Predictions of a model fitted to DFT

| Formula | Functional | Remark | Work of separation [J m⁻²] |
|---|---|---|---|
| I-42d CdSiAs2(110) on Fm-3m PtSn2(110) | ML-r²SCAN+rVV10 | this method failed a lab check | 1.0 |
| film of Ag(111) (Fm3̄m) on ZnSe(100) (F4̄3m) | ML-r²SCAN+rVV10 | this method failed a lab check | 1.0 |
| film of LaZn₅(101̄0) (P6/mmm) on Al₂O₃(100) (C2/m), lattice match 2 | ML-r²SCAN+rVV10 | this method failed a lab check | 0.7 |
| film of ZrS₃(001) (P2₁/m) on CaSO₄(100) (Cmcm) | ML-r²SCAN+rVV10 | this method failed a lab check | 0.2 |
| film of Ga(001) (Cmce) on ZnAl₂O₄(100) (Fd3̄m) | ML-r²SCAN+rVV10 | this method failed a lab check | 1.6 |
| film of Bi₂O₂Se(101) (I4/mmm) on CuInSe₂(110) (I4̄2d) | ML-r²SCAN+rVV10 | this method failed a lab check | 0.5 |
| film of Tm₂O₂S(0001) (P3̄m1) on TiN(100) (Fm3̄m) | ML-r²SCAN+rVV10 | this method failed a lab check | 1.4 |
| film of NdB₆(111) (Pm3̄m) on AlSb(110) (F4̄3m) | ML-r²SCAN+rVV10 | this method failed a lab check | 0.8 |